Task: estimate the ML-r2SCAN meta-GGA result for crystalline V3TiAl4 on amorphous HfO2 (remark: a learned potential made the glass).
Answer: unrelaxed W_sep 2.7 J/m^2

Task: estimate the ML-r2SCAN meta-GGA result for crystalline ZrN deposited on a-Al2O3, with 2 O/nm² at the interface (remark: a learned potential made the glass).
Answer: unrelaxed W_sep 3.5 J/m^2

Task: estimate the ML-r2SCAN meta-GGA result for crystalline HfW deposited on a-HfO2, with 7 O/nm² at the interface (remark: a learned potential made the glass).
Answer: unrelaxed W_sep 3.4 J/m^2

Task: estimate the ML-r2SCAN meta-GGA result for largely disordered Al3Pt on amorphous ZrO2 with 2 O/nm² between them (remark: a learned potential made the glass).
Answer: unrelaxed W_sep 3.2 J/m^2